A fitted model's guesses for materials that may not exist:

| formula | space group | system | theory | remark | (0/-1) charge transition level above the VBM [eV] |
|---|---|---|---|---|---|
| BaSrC₃ | P1̄, #2 | strontium vacancy | ML-DFT-HSE06 | further charges may be stable | 0.18 |
| Ca2ScSbO6 | P21/c | La on Sc's site | ML-r²SCAN with HSE06 band edges | further charges may be stable | 5.47 |
| InAlSnF₆ | Cm, #8 | indium-site zinc | ML-DFT-HSE06 | further charges may be stable | 2.60 |
| ZrScCdF₉ | P1̄, #2 | fluorine self-interstitial | ML-DFT-HSE06 | further charges may be stable | 1.94 |
| GeIrSe | P2₁, #4 | selenium-site antimony | ML-DFT-HSE06 | further charges may be stable | 0.01 |
| BaAl₄S₇ | Pmn2₁, #31 | aluminum-site zinc | ML-r²SCAN with HSE06 band edges | further charges may be stable | 1.04 |
| NaCoHfS3 | P21/m | Hf on Co's site | ML-DD-RSH-CAM | further charges may be stable | 2.00 |
| AlF3 | R-3c | Eu on Al's site | ML-DFT-HSE06 | further charges may be stable | 6.58 |
| C₁₁H₁₂N₂OS | P1̄, #2 | sulfur-site silicon | ML-r²SCAN with HSE06 band edges | further charges may be stable | 2.90 |
| olivine-type Ca₂GeO₄ | - | germanium-site boron | ML-r²SCAN with HSE06 band edges | further charges may be stable | 2.20 |
| BaSe₂ | C2/c, #15 | selenium-site nitrogen | ML-DFT-HSE06 | further charges may be stable | 1.24 |
| Sr₃VSe₅ | Pnma, #62 | vanadium self-interstitial | ML-DFT-HSE06 | further charges may be stable | 1.43 |
| YAl₇N₈ | Cm, #8 | nitrogen antisite on the aluminum site | ML-DFT-HSE06 | further charges may be stable | 2.52 |
| In₃PO₄ | P6₃, #173 | indium-site calcium | ML-DFT-HSE06 | further charges may be stable | 0.84 |
| Tb₄Y₆Te₁₅ | C2/m, #12 | tellurium-site arsenic | ML-DFT-HSE06 | further charges may be stable; 4f levels left out | 0.06 |
| BaCuScTe2Se | Cmcm | C on Te's site | ML-DFT-HSE06 | further charges may be stable | 0.19 |